# ML estimates for materials that may not exist

amorphous HfSiO₄/crystalline W₃TiN₄ interface by ML-r²SCAN (remark: a learned potential made the glass) -> work of separation with slabs frozen at the interface geometry 0.93 J/m2